compound  space group  case  functional  remark  result
monoclinic MgBiO3  P21/c, #14  vacancy-mediated Mg self-diffusion, ion charge: 2, path: the easiest  ML-HSE06 on a learned potential's paths  -  diffusion energy barrier 2.11 eV
Ca3Rh2Au  P4/mmm  (212) surface  ML-DFT-r2SCAN  -  E_vac − E_F 2.93 eV
rhombohedral AgInO2  R-3m, #166  point defect V(O)[0], O-rich chemical potentials  ML-DFT-r2SCAN  -  formation energy 3.54 eV
tetragonal Ca3Au2In  P4/mmm, #123  -  ML-DFT-r2SCAN  -  plasma frequency 5.74 eV
orthorhombic TaCl2F2  Immm, #71  -  ML-r2SCAN+rVV10  -  hole eff. mass 13.5 m₀
LiNdS2  P21/c  neutral Nd vacancy, Nd-rich  ML-r2SCAN+rVV10  -  formation energy 8.66 eV
tetragonal CeZnSbO (001) surface  P4/nmm, #129  -  ML-DFT-r2SCAN  -  E_vac − E_F 3.92 eV
monoclinic SiNb2S4  P21/c, #14  point defect Br(S)  ML-r2SCAN+rVV10 with HSE06 band edges  further charges may be stable  acceptor ionization energy (-/0) 0.56 eV
monoclinic KYUO6(NO3)  P21/c, #14  -  ML-DFT-r2SCAN  -  incompressibility 30.8 GPa
orthorhombic MgScAlS4  Imma, #74  -  ML-r2SCAN and r2SCAN+rVV10  -  high-frequency dielectric constant 5.68
a-Si-Ge-Zr-Al-O (cation ratio Si:Ge:Zr:Al = 61:18:13:8)  -  -  ML-r2SCAN with HSE06's shift  a learned potential made the glass; this method failed a lab check  estimated Tauc gap energy E_T 5.99 eV
In0.25Ga0.75As–GaP0.5Sb0.5 heterointerface, (001) orientation, at the in-plane lattice constant of GaP0.875Sb0.125  -  -  ML-HSE06 with spin–orbit coupling  this method failed a lab check  VBO (In0.25Ga0.75As relative to GaP0.5Sb0.5) -0.32 eV